Estimated by a model fitted to DFT

With surrogate HSE, we obtain for the (As_O + Ta_Hf) complex in monoclinic HfO2 a binding energy for (As_O–Ta_Hf)^{-2} from As_O^{-1} + Ta_Hf^{-1} (energy released on pairing) of 0.44 eV.

Calculations on the (Zr_Si + N_i) complex in quartz (SiO2) (P3_221, #154) with ML-predicted HSE yield a binding energy for (Zr_Si–N_i)^{0} from Zr_Si^{0} + N_i^{0} (energy released on pairing) of 0.42 eV.

Calculations on Te on O's site next to a vacancy of Zr in monoclinic ZrO2 (P21/c) with ML-predicted HSE yield a binding energy for neutral pair from neutral constituents (energy released on pairing) of 5.85 eV.

With estimated HSE, we obtain for the (C_i + Cr_i) complex in Si-I a binding energy for neutral pair from neutral constituents (energy released on pairing) of 2.21 eV.